# Learned estimates of DFT results for possibly hypothetical materials (not calculations)

| Compound | Theory | Remark | Work of separation [J/m²] |
|---|---|---|---|
| Rh(111) on Ti2N(101) (anti-rutile structure) | ML-r2SCAN+rVV10 | this method failed a lab check | 4.29 |
| Cu3Au(111) bonded to OsB2(110) | ML-r2SCAN+rVV10 | this method failed a lab check | 3.14 |